Surrogate-model predictions

Compound	Space group	Case	Method	Result
monoclinic HfO2	-	nearest-neighbour configuration of an extra Na atom between lattice sites and interstitial Ni	ML-estimated HSE06	binding energy of the pair in charge state +1 0.19 eV
diamond cubic Si	-	Ag on Si's site next to In on Si's site	ML-HSE06	E_B (neutral) 1.4 eV
wurtzite GaN	P63mc	Br on N's site next to interstitial Ga	estimated HSE06	energy lowering upon pairing, Br_N(0) + Ga_i(+1) + e⁻ → Br_N–Ga_i(0) 0.5 eV
α-Al2O3	-	C on O's site next to interstitial Co	ML-HSE06	binding energy (attraction positive) for C_O(0) + Co_i(+2) → C_O–Co_i(+2) 1.61 eV